Machine-learning estimates, not calculations

At the ML-predicted HSE06 level, Zr_Si bound to a nearest-neighbour Si vacancy, q = -1 in SiC (P63mc) (4H) shows a migration barrier of 4.07 eV.